Estimated by a model fitted to DFT

* cubic HfRu(110) grown on cubic Mg2Ge(110): surrogate r²SCAN+rVV10 (remark: this method failed a lab check: work of separation) ideal work of separation 3 J/m^2
* cubic FeCo(110) grown on cubic SrTl(111): surrogate r²SCAN+rVV10 ideal work of separation 2.1 J/m^2
* P63/mmc ZrNi3(10-11) on P63/mmc Zr(10-10): surrogate r²SCAN+rVV10 ideal work of separation 4.9 J/m^2
* Pm-3m Ti3InN(111) on P-6m2 GaSe(0001): surrogate r²SCAN+rVV10 (remark: this method failed a lab check: work of separation) ideal work of separation 1.1 J/m^2